Properties predicted by machine learning for possibly hypothetical materials (not first-principles results):

ML-r²SCAN run on amorphous SiO2/HfO2 gate stack with 75% Ti–25% Sn oxide dipole layer (remark: a learned potential made the glass; this method failed a lab check; the HfO2 is largely crystalline) finished: threshold voltage shift ΔVth = -0.13 V
ML-r²SCAN run on amorphous SiO2/HfO2 with a mixed-oxide dipole layer (50% In, 50% Nb, 10.9×10¹⁴ cations/cm²) (remark: a learned potential made the glass; this method failed a lab check; the HfO2 is largely crystalline) finished: threshold voltage shift ΔVth = -0.14 V